A fitted model's guesses for known or invented materials.

compound & space group & case & theory & remark & result \\
\hline
Mo(110)/Pt₂Si(101) interface & - & - & ML-r2SCAN+rVV10 & this method failed a lab check & interface separation energy 3.8 J m⁻² \\
FrAs3O8 & C2/m & - & ML-HSE06 hybrid DFT & - & optical permittivity ε_opt 2.8 \\
Rh2CdSeO6 & P1 & - & ML-HSE06 hybrid DFT & - & optical permittivity ε_opt 6.2 \\
amorphous Ti₈Te₉₂ (at.%) & - & - & ML-r2SCAN+rVV10 & a learned potential made the glass & formation energy 0.0 eV atom⁻¹ \\
rhombohedral Sb₃Ni₂AsO₆ (101̄1) & R3̄c, rhombohedral & - & ML-r2SCAN meta-GGA & - & ionisation energy 5.0 eV \\
triclinic Cr₄RhIr₇ & P1̄, triclinic & Ir–Rh antisite pair, charge: 0 & ML-r2SCAN meta-GGA & - & energy cost of swapping two nearby atoms -0.2 eV \\
Hf3CuAs8S8 & Pm-3m & (110) surface & ML-r2SCAN+rVV10 & - & E_vac − EF 5.1 eV \\
amorphous Ge34As23Se29Te14 & - & - & ML-r2SCAN+rVV10 & a learned potential made the glass & volumetric mass density 4.9 g/cc \\
orthorhombic Mn₅SiIr₆ & Cmmm, orthorhombic & - & ML-r2SCAN meta-GGA & - & bulk modulus 237 GPa \\
cubic CoSi(100)/tetragonal Fe₂B(101) interface & - & - & ML-r2SCAN+rVV10 & this method failed a lab check & work of separation per unit area 3.9 J m⁻² \\
orthorhombic ZnScInTe₃ & Cmcm, orthorhombic & - & ML-r2SCAN+rVV10 and HSE06 & - & optical permittivity ε_opt 11 \\
amorphous HfO₂ with a CaMg metal gate, interfacial oxygen 7 nm⁻² & - & - & ML-r2SCAN meta-GGA & a learned potential made the glass; this method failed a lab check & Φm,eff 3.3 eV \\
LiNi4Cu7 & P-1 & (001) surface & ML-r2SCAN meta-GGA & - & surface energy 1.6 J m⁻² \\
tetragonal CaMoO₄(001) covered by tetragonal YSi₂(001) & - & - & ML-r2SCAN+rVV10 with HSE06 band edges & this method failed a lab check & electron barrier height 0.5 eV \\
ScMnRh4 & F-43m & - & ML-DFT-LDA & - & bulk modulus 213 GPa \\
Ba2CrNi2O11 & Cmmm & at 300 K & ML-r2SCAN meta-GGA & - & isotopically pure κph 3 W/m·K \\
tetragonal ZnSiAs₂(101) covered by bcc Nb(110) & - & - & ML-r2SCAN+rVV10 with HSE06 band edges & this method failed a lab check & electron barrier height 1.1 eV \\
amorphous SiO₂/HfO₂ stack with an oxide layer whose cations are 75% boron and 25% germanium & - & - & ML-r2SCAN meta-GGA & a learned potential made the glass; this method failed a lab check; the HfO2 is largely crystalline & ΔVt -0.15 V \\
monoclinic ordered Sc₀.₂₅Ga₀.₇₅N & Cm, monoclinic & missing Ga atom, optimal growth conditions for forming the defect & ML-r2SCAN with HSE06 band edges & further charges may be stable & defect formation energy with EF halfway between the VBM and CBM 6.7 eV \\
monoclinic C₉H₆F₃N & P2₁/c, monoclinic & - & ML-r2SCAN+rVV10 & - & predicted energy band gap 3.5 eV \\
monoclinic CaV₂InSb₂O₈ (010) & P2₁/c, monoclinic & - & ML-r2SCAN+U & - & ionisation energy 4.6 eV \\
monoclinic Co₃Ru₂O₁₀ & Cm, monoclinic & neutral missing Co atom, Co-rich conditions & ML-r2SCAN meta-GGA & - & energy of formation 5.1 eV \\
orthorhombic Ba₃RuP₃ (100) & Pnma, orthorhombic & - & ML-DFT (PBEsol) & - & surface energy 0.5 J m⁻² \\
Ge with an amorphous LuPrO₃ overlayer & - & - & ML-r2SCAN with hybrid band edges & a learned potential made the glass; this method failed a lab check; 4f levels left out & electron barrier from the semiconductor into the insulator 2.7 eV \\